Within ML-r²SCAN, triclinic CsNa$_2$H$_3$O$_3$ in P1 is found to have a Fröhlich α (electrons) of 3.7.
Within ML-r2SCAN + SOC, Na4MgZnSe2S2 in Pc is found to have a SOC-induced conduction-band spin splitting of 0 meV.
Within ML-r²SCAN, rhombohedral Mg$_2$RhIrTe$_6$ in R3 (for T = 300 K) is found to have a 50% thermal conductivity accumulation frequency of 38 cm^-1.
orthorhombic HoSnON in Pca2$_1$ was studied in ML-r2SCAN+rVV10, where its maximum phonon frequency equals 693 cm^-1.
Within ML-r2SCAN shifted to the HSE06 gap, dioptase (CuSiO$_3$·H$_2$O) is found to have a birefringence at 589 nm of 0.05.
triclinic CsRb$_3$Ba$_3$Sc$_4$BeSe$_{12}$ in P-1 was studied in ML-r2SCAN + SOC, where its SOC-induced conduction-band spin splitting equals 0 meV.
orthorhombic Cs$_2$Ag$_2$SnTe$_4$ in C222 (for T = 300 K) was studied in ML-r2SCAN+rVV10, where its median group velocity of heat-carrying phonons equals 1.22 km s⁻¹.
Within ML-r2SCAN + SOC, Zn₂SrRaTeSeS₃ in No. 160 is found to have a hole-band spin splitting of 0.0 meV.
Within ML-r²SCAN, Sr2Pt3Ga4Si2 in Cmmm is found to have a universal elastic anisotropy (A$_U$) of 0.28.
orthorhombic Gd$_3$Lu$_4$ScO$_{12}$ in Pnma was studied in ML-r2SCAN + SOC, where its r²SCAN energy gap with spin-orbit interaction equals 4.2 eV.
W on Ta's site in LuTaO4 in I41/a was studied in ML-r2SCAN with HSE06 band edges (remark: further charges may be stable), where its (+1/0) charge transition level below the CBM equals 2.2 eV.
triclinic Na$_3$Sc$_2$VO$_6$ in P-1 was studied in ML-r2SCAN+U shifted to the HSE06 gap, where its estimated E$_{onset}$ − E$_g$ equals 0.33 eV.